Estimates, from a fitted model

Columns: ML-estimated high-frequency dielectric constant; ML-estimated thermal conductivity [W/(m K)]; ML-estimated forbidden gap [electron-volts]
cupric iodide is 6.9, 1.48, 1.48
Ag0.7Tl0.3InS2 is 7.2, 0.56, 1.86
TlHO2 is 4.95, 3.58, 2.44
Hg0.3Pb0.7Cl2 is 4.39, 0.436, 3.90
Dy2FeS4 is 6.5, 1.73, 1.37
Al0.89In0.11N is 4.36, 17.8, 4.88
cubic BaNb2Ni3O9 (Pm-3m, #221) is 4.85, 3.15, 2.68
Cs7Te2I15 is 4.25, 0.340, 1.63
Ba14Ti3GeAs14 is 9.1, 0.81, 0.68
Zn0.89Pb0.11O is 4.09, 4.80, 3.05
Cr0.84Ir0.16O2 is 10.9, 10.1, 0.49
ErBrO is 3.93, 3.73, 5.59
Y2MgO4 is 3.53, 5.2, 5.87
Ge0.9Sn0.1Se2 is 6.6, 1.68, 2.18
RbFe(WO4)2 is 3.50, 2.39, 2.52
Ba0.96Yb0.04I2 is 3.82, 0.78, 4.80
Mn0.4Cd0.6Se is 6.1, 2.26, 2.22
SiBa4Cl4O4 is 3.06, 1.16, 5.63
Al0.41In0.05Ga0.27Au0.27N is 6.6, 8.3, 2.15
Ca2.97Ho1.03Bi3 is 12.9, 1.26, 0.27
BaCa3HfN4 is 5.5, 2.06, 2.22
LaFe4O12 is 6.9, 3.59, 0.98
Rb2Co0.97Zn0.03S2 is 3.62, 1.29, 2.22
MgSb2Si is 10.4, 10.3, 1.36
Ga2SiO5 is 3.03, 6.5, 6.54
H2AlC0.8N0.2 is 3.75, 6.0, 3.75
PbI2O6 is 4.41, 1.06, 3.76
Sn2Y2Te4Se (R-3m) is 16.8, 0.81, 0.58
tellurium disulfide is 8.9, 1.79, 1.82
sodium tetrachlorobismuthate is 3.59, 0.54, 3.52
OCl is 2.87, 2.28, 4.73
B0.64In0.1196Al0.0104Ga0.23N is 4.52, 8.5, 4.21